Crystal & Space group & System & Theory & γ_surf [J m⁻²] \\
\hline
SeF₂ & P2₁2₁2₁, No. 19 & (103) surface & ML-r2SCAN+D4 & 0.16 \\
La4Ca6MoTe6 & Im-3m & (321) surface & ML-r²SCAN & 0.61 \\
Mg₂KSbGe & P4/nmm, No. 129 & (102) surface & ML-r2SCAN+rVV10 & 0.51 \\
CuNaF₅ & C2/c, No. 15 & (311̄) surface & ML-r²SCAN & 0.30 \\
SiNi₂ & P3̄m1, No. 164 & (101̄0) surface & ML-r²SCAN & 2.04 \\
Zr₄P₃ & I4̄3d, No. 220 & (611) surface & ML-r²SCAN & 1.59 \\
Re₆Ti₂Y & Cmcm, No. 63 & (201) surface & ML-r²SCAN & 2.89 \\
MgTa24Ga3W20 & Pm & (121) surface & ML-r²SCAN & 2.92 \\
NbFe4Al8 & I4/mmm & (101) surface & ML-r²SCAN & 1.96 \\
Ga₄In₄Mg₅Se₁₇ & I4̄, No. 82 & (110) surface & ML-r2SCAN+rVV10 & 0.64 \\
AgNbP₂O₈ & C2/m, No. 12 & (112̄) surface & ML-r²SCAN & 0.56 \\
Y₃GePo₂ & P3̄m1, No. 164 & (202̄1) surface & ML-r²SCAN & 0.64 \\
Te3Cu4As4 & C2/m & (131) surface & ML-r²SCAN & 0.28 \\
Co₃FeY₂Lu₂C₄ & P4̄m2, No. 115 & (112) surface & ML-r²SCAN & 1.84 \\
TiAlCe₃S₇ & P6₃, No. 173 & (112̄0) surface & ML-GGA-PBEsol & 0.78 \\
SnPd₃ & Pm3̄m, No. 221 & (110) surface & ML-GGA-PBEsol & 1.67 \\
Mg₄CaTe₅ & I4̄, No. 82 & (130) surface & ML-r2SCAN+rVV10 & 0.48 \\
PtMgCo₂O₆ & R3̄, No. 148 & (0001) surface & ML-r²SCAN & 1.27 \\
Ta3WGa3 & Pmmn & (001) surface & ML-r²SCAN & 1.99 \\
FeScLiN₂ & C2/m, No. 12 & (311̄) surface & ML-r²SCAN & 1.02 \\
BeK₂GeTe₄ & I4̄, No. 82 & (121) surface & ML-r2SCAN+rVV10 & 0.35 \\
Sn₃Zr₅Th₁₀Sb₆ & P2₁/m, No. 11 & (201̄) surface & ML-r²SCAN & 1.18 \\
AlNiTi & Cmmm, No. 65 & (010) surface & ML-r2SCAN+rVV10 & 2.27 \\
Ru₁₄Sn₃Ag₇ & Fd3̄m, No. 227 & (211) surface & ML-r²SCAN & 1.59 \\